1. BiYO3/Sr0.5Ca0.5Sn0.5Ti0.5O3 heterostructure, coherently strained to (001)-oriented BaZrO3: an ML model of a dielectric-dependent hybrid+SOC (remark: this method failed a lab check) band offset VBM(BiYO3) − VBM(Sr0.5Ca0.5Sn0.5Ti0.5O3) 1.06 eV
2. Hf2TaMn2Ga (0001) surface (P312): ML-r²SCAN surface formation energy 2.24 J/m²
3. Be23Si3P14 (Pm): ML-r²SCAN predicted band-gap energy 0.34 eV
4. Sr3MoP4 (Pmn21), substitutional Sn on the Sr site: ML-HSE06 (remark: further charges may be stable) ε(0/1+) − Ev 0.64 eV